Estimated by a model fitted to DFT

[surrogate r2SCAN+rVV10] RbLaO₂ (0001) grown on CaO₂H₂ (0001): work of separation = 0.28 J/m2
[surrogate r2SCAN+rVV10] P63/mmc Zr(10-11) on Pnma YCuS2(100) (remark: this method failed a lab check: work of separation): work of separation = 1.87 J/m2
[surrogate r2SCAN+rVV10] RuAl (100) grown on WN (0001): work of separation = 6.78 J/m2
[surrogate r2SCAN+rVV10] Re (0001)–NaF (001) interface (remark: this method failed a lab check: a work of adhesion's change between two substrates): work of separation = 0.41 J/m2
[surrogate r2SCAN+rVV10] Y₂C (0001) grown on Mg₃Nb₆O₁₁ (0001) (remark: this method failed a lab check: work of separation): work of separation = 1.12 J/m2
[surrogate r2SCAN+rVV10] LaZn₅ (10-10) grown on Pd₇Se₄ (110): work of separation = 3.14 J/m2
[surrogate r2SCAN+rVV10] AuSn₄ (110) grown on BaMg₂Sb₂ (10-11) (remark: this method failed a lab check: work of separation): work of separation = 0.71 J/m2
[surrogate r2SCAN+rVV10] Ca (001)–baddeleyite-structured HfO₂ (001) interface (remark: this method failed a lab check: a work of adhesion's change between two substrates): work of separation = 1.76 J/m2
[surrogate r2SCAN+rVV10] P21/m Bi2In4S9(001) on Pnma Sb2Se3(100): work of separation = 0.48 J/m2
[surrogate r2SCAN+rVV10] hexagonal GaN (0001)B grown on cubic ZrO₂ (111): work of separation = 1.99 J/m2
[surrogate r2SCAN+rVV10] FeNi₃ (110) grown on Ag (111): work of separation = 2.57 J/m2
[surrogate r2SCAN+rVV10] Pm-3m ScAl3(110) on Pnnm OsSb2(010) (remark: this method failed a lab check: work of separation): work of separation = 1.92 J/m2